Values estimated by a neural network:

Q: What does ML-r²SCAN+rVV10 with HSE06 band edges give for Si₃Ge(210) [diamond structure (310)]/Si(100)?
A: The E_v(Si₃Ge) - E_v(Si) is 0.21 eV.

Task: estimate the ML-r²SCAN+rVV10 with HSE06 band edges result for Mg₂NF(001)/Ta₃N₅(110).
Answer: E_v(Mg₂NF) - E_v(Ta₃N₅) -0.28 eV

Q: What does ML-r²SCAN+rVV10 with HSE06 band edges give for C2/c ZnSiO3(110) on P63mc ZnS(10-10) [4H polytype]?
A: The E_v(ZnSiO₃) - E_v(ZnS) is -2.05 eV.

Q: What does ML-r²SCAN+rVV10 with HSE06 band edges give for Fm-3m Mg2Sn(110) on Fm-3m SnTe(110)?
A: The E_v(Mg₂Sn) - E_v(SnTe) is 0.18 eV.

Q: What does ML-r²SCAN+rVV10 with HSE06 band edges give for R-3m NaErS2(0001) on F-43m BP(110) (remark: 4f levels left out)?
A: The E_v(NaErS₂) - E_v(BP) is 0.91 eV.

Q: What does ML-r²SCAN+rVV10 with HSE06 band edges give for GdScO₃(110)/AlAs(100) (remark: 4f levels left out)?
A: The E_v(GdScO₃) - E_v(AlAs) is -2.88 eV.

Task: estimate the ML-r²SCAN+rVV10 with HSE06 band edges result for P4/nmm LaOF(100) on R-3m TlBiS2(10-14), fit 2.
Answer: E_v(LaOF) - E_v(TlBiS₂) -2.57 eV

Task: estimate the ML-r²SCAN+rVV10 with HSE06 band edges result for LiBr(110)/Bi₂O₂Se(101).
Answer: E_v(LiBr) - E_v(Bi₂O₂Se) -1.25 eV

Task: estimate the ML-r²SCAN+rVV10 with HSE06 band edges result for CoO(100)/LaOS(201).
Answer: E_v(CoO) - E_v(LaOS) -0.34 eV

Q: What does ML-r²SCAN+rVV10 with HSE06 band edges give for Y₂GeO₅(20-1)/cubic BaSiO₃(100)?
A: The E_v(Y₂GeO₅) - E_v(BaSiO₃) is -0.59 eV.

Task: estimate the ML-r²SCAN+rVV10 with HSE06 band edges result for C2/c Bi2Se3O10(110) on P63/mmc CaIn2P2(0001).
Answer: E_v(Bi₂Se₃O₁₀) - E_v(CaIn₂P₂) -3.36 eV

Q: What does ML-r²SCAN+rVV10 with HSE06 band edges give for Ba₂MgWO₆(111)/SnO₂(110)?
A: The E_v(Ba₂MgWO₆) - E_v(SnO₂) is 1.75 eV.

Q: What does ML-r²SCAN+rVV10 with HSE06 band edges give for MoSe₂(0001)/CaMg₂Sb₂(10-11)?
A: The E_v(MoSe₂) - E_v(CaMg₂Sb₂) is -1.22 eV.

Q: What does ML-r²SCAN+rVV10 with HSE06 band edges give for BaGeO₃(001)/Cu₂ZnSnS₄(100)?
A: The E_v(BaGeO₃) - E_v(Cu₂ZnSnS₄) is -2.10 eV.

Q: What does ML-r²SCAN+rVV10 with HSE06 band edges give for I-42m Zr3GeO8(001) on P-4m2 Si3Ge(112) [diamond structure (110)]?
A: The E_v(Zr₃GeO₈) - E_v(Si₃Ge) is -4.13 eV.

Q: What does ML-r²SCAN+rVV10 with HSE06 band edges give for AgInS₂(101)/SrSi₆N₈(010)?
A: The E_v(AgInS₂) - E_v(SrSi₆N₈) is 0.70 eV.

Task: estimate the ML-r²SCAN+rVV10 with HSE06 band edges result for MgV₂O₆(10-1)/Cu₂CdSnS₄(103).
Answer: E_v(MgV₂O₆) - E_v(Cu₂CdSnS₄) -2.82 eV

Task: estimate the ML-r²SCAN+rVV10 with HSE06 band edges result for LiO(10-12)/ScAlN₂(110) [wurtzite (10-10)].
Answer: E_v(LiO) - E_v(ScAlN₂) -1.03 eV

Task: estimate the ML-r²SCAN+rVV10 with HSE06 band edges result for P61 In2Se3(10-10) on P4/nmm LaCuOS(001).
Answer: E_v(In₂Se₃) - E_v(LaCuOS) -0.78 eV

Q: What does ML-r²SCAN+rVV10 with HSE06 band edges give for GeSb₂Te₄(0001)/SrZrN₂(10-14)?
A: The E_v(GeSb₂Te₄) - E_v(SrZrN₂) is -0.02 eV.

Task: estimate the ML-r²SCAN+rVV10 with HSE06 band edges result for PtF₄(100)/InSe(0001) [P6₃/mmc], lattice match 2.
Answer: E_v(PtF₄) - E_v(InSe) -2.00 eV

Task: estimate the ML-r²SCAN+rVV10 with HSE06 band edges result for Ba₄As₂O(001)/Ge(100).
Answer: E_v(Ba₄As₂O) - E_v(Ge) -0.81 eV

Task: estimate the ML-r²SCAN+rVV10 with HSE06 band edges result for Cu₃VSe₄(110)/tetragonal LaSeF(001).
Answer: E_v(Cu₃VSe₄) - E_v(LaSeF) 1.23 eV

Q: What does ML-r²SCAN+rVV10 with HSE06 band edges give for Rb₂Se₃(010)/MgSb₂O₆(100)?
A: The E_v(Rb₂Se₃) - E_v(MgSb₂O₆) is 2.48 eV.